trigonal K2GeF6 by ML-r²SCAN → predicted electronic band gap 7.34 eV
CaCu2BeSi (space group Imm2) by ML-r²SCAN → bulk elastic modulus 89 GPa
amorphous SiO2/HfO2 with an oxide layer of 50% Nb and 50% V by ML-r²SCAN (remark: a learned potential made the glass; this method failed a lab check; the HfO2 is largely crystalline) → gate threshold voltage shift -0.267 V
BiScO3/SrSnO3 heterostructure on CaTiO3(001) by an ML model of a dielectric-dependent hybrid + spin-orbit coupling (remark: this method failed a lab check) → valence-band edge of BiScO3 above that of SrSnO3 1.84 eV
orthorhombic RuSb2(110) covered by antifluorite Na2Te(111) by ML-r2SCAN+rVV10 (remark: this method failed a lab check) → work of separation per unit area 0.37 J m⁻²
AgCu2AlGeS5(100) (space group Cc) by ML-r²SCAN → E_surf 0.45 J m⁻²
SrAuAs(10-13) (space group P-31m) by ML-r2SCAN+rVV10 → workfunction 3.26 eV
Na6Al6PdPt2O18 (space group R3m) by ML-r²SCAN → E_f -2.23 eV atom⁻¹
Sc2TaTiBiC2 (space group R3m), (10-14) surface by ML-r²SCAN → E_surf 1.38 J m⁻²
delafossite PtCoO2(0001) covered by tetragonal W5Si3(110) by ML-r2SCAN+rVV10 (remark: this method failed a lab check) → work of separation per unit area 6.74 J m⁻²
Ga8C7 (space group P4332) by ML-LDA → bulk elastic modulus 158 GPa
tetragonal Ba4Sb2O(101) on a cubic CaO(100) substrate by ML-r2SCAN+rVV10 with HSE06 band edges → valence-band edge of Ba4Sb2O above that of CaO 2.83 eV
HfTi3Al4In3Pt (space group Pnnm) by ML-r²SCAN → shear modulus μ 71 GPa
FrKB2Br8 (space group R-3m) by ML-r2SCAN+rVV10 → hole effective mass 4.2 m0
Zr4PtMn3 (space group P4/mmm) by ML-r²SCAN → bulk elastic modulus 98 GPa
Na7FeNi2Te2O13 (space group P-1) by ML-r2SCAN+U → shear modulus μ 61 GPa
RhTe2/ML SnSe2 contact by ML-r2SCAN+rVV10 → unrelaxed separation energy per unit area 0.33 J m⁻²
Lu3In2S5Cl2F3 (space group P21) by ML-r2SCAN+rVV10 → hole effective mass 1.38 m0
LaAu3Zn5 (space group P4/mmm) by ML-r²SCAN → shear modulus μ 20.6 GPa
CaZrSi2O7 (space group P21/c) by ML-r²SCAN → me* 8.5 m0
RhSn2/AlAs(001) metal-semiconductor junction by ML-r²SCAN → specific interface energy γi 0.93 J m⁻²
glassy Fe64Nb18Zr18 (at.%) by ML-r²SCAN (remark: a learned potential made the glass) → mass density ρm 7.67 g/cc
cubic BP(110) on a γ-AgI(111)B substrate by ML-r2SCAN+rVV10 with HSE06 band edges → valence-band edge of BP above that of AgI 0.17 eV
NaCaBr3Cl2 (space group Pnma) by ML-r²SCAN → hole effective mass 2.45 m0